Machine-learning estimates, not calculations

Calculations on a complex of a Ta substitutional on Ga and a Sn substitutional on Ga (Ta(Ga)–Sn(Ga)) in zincblende GaAs in F-43m with ML-estimated HSE yield an E_b (Sn(Ga)^{•} + Ta(Ga)^{×} -> (Sn(Ga)-Ta(Ga))^{•}, positive means attraction) of 0.09 eV.

With estimated HSE, we obtain for a complex of a Sn substitutional on Hf and a Se substitutional on O (Sn(Hf)–Se(O)) in monoclinic HfO2 in P2_1/c an E_b (Se(O)^{×} + Sn(Hf)′′ -> (Se(O)-Sn(Hf))′′, positive means attraction) of 0.59 eV.

With ML-estimated HSE, we obtain for a complex of a N substitutional on O and an As substitutional on O (N(O)–As(O)) in MgO in Fm-3m an E_b (As(O)^{••} + N(O)^{•} -> (As(O)-N(O))^{•••}, positive means attraction) of 2.2 eV.

Calculations on a complex of interstitial O and a Sr substitutional on Zr (O(i)–Sr(Zr)) in baddeleyite (ZrO2) with ML-predicted HSE yield an E_b (Fermi energy at the conduction band edge, positive means attraction) of -0.13 eV.

With ML-HSE, we obtain for a complex of interstitial Ga and an O substitutional on N (Ga(i)–O(N)) in wurtzite GaN an E_b (O(N)^{•} + Ga(i)^{•} + e⁻ -> (O(N)-Ga(i))^{•}, positive means attraction) of 0.4 eV.

Calculations on In interstitial migration in SnO2 in P4_2/mnm (rutile, +1 charge state) with ML-predicted r²SCAN yield a migration barrier of 0.71 eV.

With ML-estimated HSE, we obtain for a complex of an Al-site vacancy and a Sn substitutional on Al (V(Al)–Sn(Al)) in wurtzite AlN in P6_3mc (remark: shallow levels aren't counted) a charge-state transition level (-1/-2) referenced to the VBM of 2.4 eV.

With ML-HSE, we obtain for a complex of a substitutional Zn dopant and a substitutional Sb dopant (Zn(C)–Sb(C)) in C in Fd-3m an E_b (Sb(C)^{•} + Zn(C)′′ -> (Sb(C)-Zn(C))′, positive means attraction) of 1.76 eV.

With ML-HSE, we obtain for Ge on Si's site next to interstitial Fe in Si2N2O in Cmc21 an E_b (Ge(Si)^{×} + Fe(i)^{×} -> (Ge(Si)-Fe(i))^{×}, positive means attraction) of 0.53 eV.

Calculations on As migration by the vacancy mechanism in SiC in P63mc (4H, on Si's site, paired with a vacancy of Si, charge -1) with estimated r²SCAN yield a migration barrier of 3.76 eV.

Calculations on a complex of Cu in an interstitial position and a N substitutional on O (Cu(i)–N(O)) in α-quartz SiO2 in P3_221 with estimated HSE (remark: shallow levels aren't counted) yield a charge-state transition level (+2/+1) referenced to the VBM of 0.73 eV.

With estimated HSE, we obtain for F on O's site next to Ge on Zr's site in HfZrO4 in Pc (an ordered alloy) (remark: shallow levels aren't counted) a charge-state transition level (+1/-1) referenced to the VBM of 3.96 eV.